Approximate values from a learned model for materials that may not exist

A Fe dopant on a Ga site in orthorhombic Ga₂GeO₅ in Cmcm, No. 63 (in the growth that favours it most) was studied in ML-r²SCAN with HSE06 band edges (remark: further charges may be stable), where its defect formation energy at mid-gap equals 0.16 eV. triclinic Cu₂RhO₂F in P-1, No. 2 was studied in ML-hybrid DFT (HSE06), where its estimated bandgap energy equals 1.63 eV. Within ML-DFT (r2SCAN), the (101) surface of Co3B4 in Cmmm is found to have a work function of 5.12 eV. tetragonal Zn₄Se₃F₂ in I4₁/amd, No. 141 was studied in ML-r²SCAN+rVV10, where its effective mass of electrons equals 0.238 m_0.